These calculated values have been blurred a little, so none is exact.

For Si_Al or Si_Ga at the Al0.25Ga0.75N/GaN(0001) interface (2.85 × 10¹⁴ atoms per square centimeter), we find the approximate hybrid DFT (HSE06) dopant energy in bulk Al0.25Ga0.75N relative to bulk GaN to be about 0.01 eV.
For the dopant energy in bulk In0.5Ga0.5As relative to bulk InP for interstitial H at the In0.5Ga0.5As/InP(001) interface (1.43 × 10¹⁴ atoms per square centimeter), the approximate DFT (r2SCAN) value is -0.03 eV.
If you need the dopant energy in bulk In0.5Ga0.5As relative to bulk InP for Se_As or Se_P at the In0.5Ga0.5As/InP(001) interface (1.43 × 10¹⁴ atoms per square centimeter), approximate hybrid DFT (HSE06) gives about -0.11 eV.
In the case of Ge on (111) Si with Zn substitution for either Ge or Si at the interface (1.95 × 10¹⁴ atoms per square centimeter), the partition energy ΔE_part (in Ge relative to in Si) from approximate DFT (r2SCAN) is about -1.0 eV.
In approximate hybrid DFT (HSE06), the E(impurity in Si0.5Ge0.5) − E(impurity in Ge) associated with phosphorus replacing germanium or silicon at the interface of Si0.5Ge0.5 grown on (001)-oriented germanium (1.55 × 10¹⁴ atoms per square centimeter) (remark: the alloy is an ordered stand-in) is -0.3 eV.
As for the Si0.75Ge0.25/Si(110) heterojunction with S on an interfacial Ge or Si site (1.19 × 10¹⁴ atoms per square centimeter) (remark: the alloy is an ordered stand-in), the E(impurity in Si0.75Ge0.25) − E(impurity in Si) with approximate DFT (r2SCAN) comes out at -0.1 eV.
With exchange and correlation described by approximate DFT (r2SCAN), the dopant energy in bulk In0.5Al0.5As relative to bulk InP for Sc_Al or Sc_In at the In0.5Al0.5As/InP(001) interface (1.43 × 10¹⁴ atoms per square centimeter) is about 0.14 eV.
The partitioning energy (bulk Ge minus bulk Si0.25Ge0.75) obtained with approximate hybrid DFT (HSE06) for Sb substituting for Ge or Si at the interface of Ge grown on Si0.25Ge0.75(001) (1.59 × 10¹⁴ atoms per square centimeter) (remark: the alloy is an ordered stand-in) is 0.07 eV.
Approximate DFT (r2SCAN) dopant energy in bulk In0.5Ga0.5As relative to bulk InP for Sc_Ga or Sc_In at the In0.5Ga0.5As/InP(001) interface (1.43 × 10¹⁴ atoms per square centimeter): about 0.0 eV.
The approximate DFT (r2SCAN) number for the E(impurity in Si0.75Ge0.25) − E(impurity in Si) of the Si0.75Ge0.25/Si(001) heterojunction with Te on an interfacial Ge or Si site (1.69 × 10¹⁴ atoms per square centimeter) (remark: the alloy is an ordered stand-in) is 0.01 eV.
Here the dopant energy in bulk Al0.5Ga0.5As relative to bulk GaAs for In in place of Al or Ga at the interface of Al0.5Ga0.5As on GaAs(001) (1.56×10¹⁴ per cm²) is given by approximate hybrid DFT (HSE06) as about 0.0 eV.
